| Crystal | Space group | System | Method | Remark | Result |
|---|---|---|---|---|---|
| rhombohedral LiBiAl₇O₁₄H₅ | R3m | - | ML-DFT-r2SCAN | - | static dielectric constant 15 |
| ZnSe | Fm-3m | (100) surface | ML-DFT-r2SCAN | - | work function 5.2 eV |
| cobalt in palladium at 500 K | - | - | ML-DFT-r2SCAN | - | free energy of segregation to grain boundaries -0.2 eV |
| orthorhombic MgAl₂SiO₆ | Pnma | - | ML-r2SCANh | - | estimated band gap 7.1 eV |
| trigonal ErBi₂Ge₂ | P3̄m1 | - | ML-DFT-r2SCAN | - | phonon-limited resistivity at 300 K 49 μΩ cm |
| monoclinic PbSI | C2/m | - | ML-DFT-HSE06 | - | estimated band gap 1.9 eV |
| cubic CaIr₂O₄ | Fd3̄m | (211) face | ML-DFT-r2SCAN | - | ionization energy 4.0 eV |
| V–Ga₂AsSb (001) interface | - | - | ML-DFT-r2SCAN | - | interface energy 0.4 J/m² |
| monolayer WSSe (S side down) on Au(100) | - | - | ML-r2SCAN+rVV10 | - | unrelaxed work of separation 0.7 J/m² |
| IrSn on amorphous SiO2 | - | - | ML-DFT-r2SCAN | a learned potential made the glass | unrelaxed work of separation 0.1 J/m² |
| monoclinic BaCu₂FeSeS₃ | C2/c | - | ML-r2SCAN+rVV10 | - | bulk modulus 52 GPa |
| VMnRhIr | Pmmm | neutral Mn vacancy, Mn-rich | ML-DFT-r2SCAN | - | formation energy 2.6 eV |
| As3P3Ir2O12 | C2/c | Ir vacancy, in the growth that favours it most | ML-r2SCAN with HSE06 band edges | further charges may be stable | formation energy with Fermi level in mid gap 0.6 eV |
| amorphous Si85Al15 oxynitride with 53% N | - | - | ML-r2SCAN+rVV10 | a learned potential made the glass | Young's modulus 175 GPa |
| a-Si₂₉.₃W₆.₅Ti₂.₃O₂₁.₁N₄₀.₉ | - | - | ML-DFT-r2SCAN | a learned potential made the glass | static dielectric constant 10 |
| ZnMnTiTe4 | Imma | - | ML-DFT-r2SCAN | - | formation energy -0.6 eV/atom |